Estimates for ideal, clean interfaces

L-Mg<sub>2</sub>NF (101) covered by tetragonal MoSi<sub>2</sub> (101) by estimated r2SCAN+rVV10 (remark: this method failed a lab check: work of separation) → W<sub>sep</sub> 1 J m⁻²
Fm-3m PaAs(100) on Fm-3m Au(100) by estimated r2SCAN+rVV10 → W<sub>sep</sub> 2.3 J m⁻²
rhombohedral AgScO<sub>2</sub> (01-12) covered by orthorhombic SrSn (001) by estimated r2SCAN+rVV10 (remark: this method failed a lab check: work of separation) → W<sub>sep</sub> 0.9 J m⁻²
tetragonal BaWO<sub>4</sub> (112) covered by cubic ScSe (100) by estimated r2SCAN+rVV10 (remark: this method failed a lab check: work of separation) → W<sub>sep</sub> 0.8 J m⁻²